ML-DFT (r2SCAN) predicts that Y6SiAg6GeS16 (P21/c) has a m_h* of 1.64 m_0.
ML-r2SCAN+rVV10 gives GeIF (P21/m) a m_h* of 0.85 m_0.